Machine-learning estimates, not calculations

Formula	Space group	Case	Theory	Remark	Result
diamond cubic Si	Fd-3m	interstitial Mn next to interstitial N	estimated DFT-HSE06	-	binding energy (positive if they attract) (between neutral defects) 2.47 eV
monoclinic HfO2	P21/c	Sc on Hf's site next to interstitial N	ML-estimated DFT-HSE06	shallow levels aren't counted	transition level above valence band (-2/-4) 3.94 eV
3C-silicon carbide	F-43m	zinc–lutetium defect pair (ZnSi–LuSi)	estimated DFT-HSE06	-	binding energy (positive if they attract) (Lu_Si(-1) + Zn_Si(-2) → Lu_Si–Zn_Si(-3)) -0.86 eV
hexagonal La2O3	P-3m1	Nb on La's site next to Zn on La's site	surrogate DFT-HSE06	shallow levels aren't counted	transition level above valence band (+1/0) 3.86 eV